Estimates, from a fitted model

# ML-estimated band gap [eV]; ML-estimated shear modulus [GPa]; ML-estimated volume per atom [Å³]; ML-estimated hardness H [GPa]
Cs19Zn7H19C4Se19N4: 2.78, 8.6, 25.6, 1.34
SrPO3F: 7.59, 32.3, 13.82, 3.46
Fe1.94Co0.06O3: 2.12, 76, 10.11, 8.2
Ag2Cd7As8Br6: 1.75, 14.3, 26.4, 1.55
EuCa2Ge2S6O: 2.49, 22.9, 22.6, 2.82
CdTe0.3Se0.7: 1.48, 15.5, 29.5, 0.80
rhombohedral CrAgSe0.04S1.96 (No. 160): 1.05, 28.7, 18.08, 2.01
Hg2Co2Na2S5: 1.62, 15.6, 21.2, 1.48